{"compound": "amorphous Fe89B5Nb6", "method": "ML-r2SCAN meta-GGA", "remark": "a learned potential made the glass", "gravimetric density [g/cm³]": 7.68}
{"compound": "Ta0.33Hf0.28Sr0.24Nb0.15O2 glass", "method": "ML-r2SCAN+rVV10", "remark": "a learned potential made the glass", "gravimetric density [g/cm³]": 6.91}
{"compound": "amorphous Ta50Ga31Te19", "method": "ML-r2SCAN+rVV10", "remark": "a learned potential made the glass", "gravimetric density [g/cm³]": 11.36}
{"compound": "amorphous Hf68Zn32 oxide", "method": "ML-r2SCAN+rVV10", "remark": "a learned potential made the glass", "gravimetric density [g/cm³]": 8.62}
{"compound": "amorphous Ge53Te20Si18La9 oxide", "method": "ML-r2SCAN+rVV10", "remark": "a learned potential made the glass", "gravimetric density [g/cm³]": 4.28}
{"compound": "Hf0.72Si0.16Ta0.12O2.06 glass", "method": "ML-r2SCAN+rVV10", "remark": "a learned potential made the glass", "gravimetric density [g/cm³]": 8.09}
{"compound": "Si0.53La0.47O1.77 glass", "method": "ML-r2SCAN+rVV10", "remark": "a learned potential made the glass", "gravimetric density [g/cm³]": 4.53}
{"compound": "Nb0.71Al0.29O2.21 glass", "method": "ML-r2SCAN+rVV10", "remark": "a learned potential made the glass", "gravimetric density [g/cm³]": 4.04}
{"compound": "Te0.56In0.18Ge0.16P0.1 glass", "method": "ML-r2SCAN+rVV10", "remark": "a learned potential made the glass", "gravimetric density [g/cm³]": 5.43}
{"compound": "Bi0.66Ti0.21B0.13O1.6 glass", "method": "ML-r2SCAN+rVV10", "remark": "a learned potential made the glass", "gravimetric density [g/cm³]": 7.37}
{"compound": "non-crystalline Ta0.72Zr0.18Fe0.1", "method": "ML-r2SCAN meta-GGA", "remark": "a learned potential made the glass", "gravimetric density [g/cm³]": 13.74}
{"compound": "aluminum hafnium oxynitride glass (Al0.6Hf0.4O0.68N0.68)", "method": "ML-r2SCAN+rVV10", "remark": "a learned potential made the glass", "gravimetric density [g/cm³]": 6.40}